Rough figures, taken from calculations and perturbed at random

We ran approximate HSE06 on the nearest-neighbour configuration of Al on the Si sublattice and interstitial Na in low quartz (SiO2) and found that its binding energy (positive if they attract) (Al_Si(-1) + Na_i(+1) → Al_Si–Na_i(0)) is 1.1 eV. We ran approximate HSE06 on a nearest-neighbor pair of Si in place of one Zr atom and Ga replacing a Zr atom in monoclinic ZrO2 [P21/c] (remark: the host may rearrange around Ga_Zr–Si_Zr(+2); the host may rearrange around Ga_Zr(+1)) and found that its binding energy (positive if they attract) (Ga_Zr(+1) + Si_Zr(+1) → Ga_Zr–Si_Zr(+2)) is 0.44 eV. When a nearest-neighbor pair of an Al_Si substitution and substitutional Al on the Si sublattice in zinc-blende SiC is calculated with approximate HSE06, the binding energy of the -2 complex is -0.38 eV. We ran approximate HSE06 on Al on Hf's site next to Mg on Hf's site in monoclinic HfO2 [P21/c] (remark: the host may rearrange around Al_Hf–Mg_Hf(0); the host may rearrange around Al_Hf(+1); the host may rearrange around Mg_Hf(+2)) and found that its complex binding energy with E_F at the host's own trapped hole's level is 0.21 eV. We ran approximate HSE06 on Mg replacing a Ga atom paired with interstitial Ga in wurtzite GaN (remark: Mg_Ga–Ga_i(+2) has rearranged away from the named sites) and found that its pair binding energy for a Fermi level at the conduction band's bottom is 1.55 eV.